Estimated by a model fitted to DFT

alpha-quartz silica [P3_221], tin substituting for silicon next to strontium substituting for silicon (Sn_Si–Sr_Si) by ML-estimated HSE06 -> pair binding energy for neutral defects (positive means attraction) 0.81 eV
zinc-blende ZnSe [F-43m], interstitial Co next to interstitial F by ML-HSE06 -> pair binding energy for neutral defects (positive means attraction) 2.77 eV
aluminum arsenide, tin substituting for aluminum next to the hydrogen interstitial (Sn_Al–H_i) by surrogate HSE06 -> pair binding energy for Sn_Al^+ + H_i^- -> (Sn_Al–H_i)^0 (positive means attraction) 0.66 eV
zinc oxide, beryllium substituting for zinc next to germanium substituting for zinc (Be_Zn–Ge_Zn) by ML-predicted HSE06 -> pair binding energy for Be_Zn^0 + Ge_Zn^+ -> (Be_Zn–Ge_Zn)^+ (positive means attraction) 0.11 eV
wurtzite AlN [P63mc], Ta on Al's site next to interstitial N by ML-HSE06 -> pair binding energy for Ta_Al^2+ + N_i^0 -> (Ta_Al–N_i)^2+ (positive means attraction) 0.73 eV
orthorhombic disilicon dinitride oxide [Cmc2_1], phosphorus substituting for oxygen next to rhenium substituting for silicon (P_O–Re_Si) by ML-estimated HSE06 -> pair binding energy for E_F at the VBM (positive means attraction) -0.01 eV
3C-SiC [F-43m], Cl on C's site next to Nb on Si's site by estimated HSE06 -> pair binding energy for Cl_C^+ + Nb_Si^0 + e⁻ -> (Cl_C–Nb_Si)^0 (positive means attraction) 1.37 eV
bixbyite indium(III) oxide [Ia-3], titanium substituting for indium next to tungsten substituting for indium (Ti_In–W_In) by estimated HSE06 -> pair binding energy for Ti_In^+ + W_In^3+ + e⁻ -> (Ti_In–W_In)^3+ (positive means attraction) -0.51 eV
β-silicon nitride, iron interstitial next to the hydrogen interstitial (Fe_i–H_i) by estimated HSE06 -> pair binding energy for Fe_i^0 + H_i^- -> (Fe_i–H_i)^- (positive means attraction) 0.68 eV
monoclinic gallium(III) oxide, manganese substituting for gallium next to scandium substituting for gallium (Mn_Ga–Sc_Ga) by ML-HSE06 -> pair binding energy for Mn_Ga^- + Sc_Ga^0 -> (Mn_Ga–Sc_Ga)^- (positive means attraction) 0.03 eV
monoclinic zirconium dioxide [P2_1/c], carbon substituting for oxygen next to the copper interstitial (C_O–Cu_i) by ML-predicted HSE06 -> pair binding energy for C_O^6+ + Cu_i^+ -> (C_O–Cu_i)^7+ (positive means attraction) -0.23 eV
zinc telluride, arsenic substituting for tellurium next to a tellurium vacancy defect (As_Te–v_Te) by ML-estimated HSE06 -> pair binding energy for As_Te^- + v_Te^0 -> (As_Te–v_Te)^- (positive means attraction) 0.25 eV
gallium phosphide, potassium substituting for gallium next to nitrogen substituting for phosphorus (K_Ga–N_P) by ML-estimated HSE06 -> pair binding energy for K_Ga^- + N_P^0 -> (K_Ga–N_P)^- (positive means attraction) 1.09 eV
monoclinic HZO [Pc], silver substituting for hafnium next to magnesium substituting for zirconium (Ag_Hf–Mg_Zr), ordered alloy phase by ML-estimated HSE06 -> pair binding energy for Ag_Hf^0 + Mg_Zr^+ -> (Ag_Hf–Mg_Zr)^+ (positive means attraction) 1.1 eV
tetragonal hafnium silicate [I4_1/amd], carbon substituting for silicon next to sodium substituting for silicon (C_Si–Na_Si) by estimated HSE06 -> pair binding energy for C_Si^2- + Na_Si^3- -> (C_Si–Na_Si)^5- (positive means attraction) -1.27 eV
rutile germania, carbon substituting for germanium next to nitrogen substituting for oxygen (C_Ge–N_O) by estimated HSE06 -> pair binding energy for C_Ge^0 + N_O^0 -> (C_Ge–N_O)^0 (positive means attraction) 0.66 eV
gallium arsenide, indium substituting for gallium next to tin substituting for gallium (In_Ga–Sn_Ga) by surrogate HSE06 -> pair binding energy for E_F at the CBM (positive means attraction) -0.02 eV
rutile tin dioxide, copper interstitial next to the potassium interstitial (Cu_i–K_i) by estimated HSE06 -> pair binding energy for Cu_i^2+ + K_i^+ -> (Cu_i–K_i)^3+ (positive means attraction) -0.56 eV
cadmium telluride, chlorine substituting for tellurium next to strontium substituting for cadmium (Cl_Te–Sr_Cd) by ML-predicted HSE06 -> pair binding energy for E_F at the VBM (positive means attraction) 0.41 eV
germanium, barium substitutional next to the chromium interstitial (Ba_Ge–Cr_i) by ML-estimated HSE06 -> pair binding energy for Ba_Ge^+ + Cr_i^+ -> (Ba_Ge–Cr_i)^2+ (positive means attraction) 1.08 eV
monoclinic IGZO [P2/m], lanthanum substituting for gallium next to sodium substituting for zinc (La_Ga–Na_Zn), ordered alloy phase by ML-HSE06 -> pair binding energy for neutral defects (positive means attraction) 0.36 eV
monoclinic hafnia, copper substituting for hafnium next to lutetium substituting for hafnium (Cu_Hf–Lu_Hf) by estimated HSE06 -> pair binding energy for Cu_Hf^+ + Lu_Hf^0 -> (Cu_Hf–Lu_Hf)^+ (positive means attraction) 0.9 eV
cubic scandia, tellurium substituting for oxygen next to the lithium interstitial (Te_O–Li_i) by surrogate HSE06 -> pair binding energy for Te_O^0 + Li_i^+ -> (Te_O–Li_i)^+ (positive means attraction) 0.34 eV
anatase titanium dioxide, beryllium substituting for titanium next to hafnium substituting for titanium (Be_Ti–Hf_Ti) by ML-predicted HSE06 -> pair binding energy for E_F at midgap (positive means attraction) 0.08 eV